crystal, symmetry, system, theory, VBM depth below vacuum [eV]
SrZr4(AsO4)6(10-14) slab, "R-3, No. 148", from the bulk band edges, ML-DFT (r2SCAN), 7.68
Pb2(HCl2)(NbCl6)Cl2, P-1, "(101) surface, from the bulk band edges", ML-r²SCAN+rVV10, 7.53